ML-r²SCAN gives Ga3La3Mg8 (C2/m, monoclinic) an Im ε_inter at ħω = 1 eV of 41.
ML-r²SCAN predicts that RhPtSb2 (P-6m2) has an Im ε_inter at ħω = 1 eV of 29.